Estimated by a model fitted to DFT

We ran ML-r2SCAN+rVV10 on I4/mmm Pt2Si(112) on Cmcm HfSi2(021) and found that its work of separation is 2.82 J/m².
When Fm-3m Rh(100) on I4/mmm La2BiO2(101) is calculated with ML-r2SCAN+rVV10, the work of separation is 2.46 J/m².
When the cubic ScB12(110)/A15 Nb3Au(110) interface is calculated with ML-r2SCAN+rVV10, the work of separation is 5.41 J/m².
We ran ML-r2SCAN+rVV10 on the cubic Nb3Pt(110)/fcc Ni(110) interface and found that its work of separation is 4.77 J/m².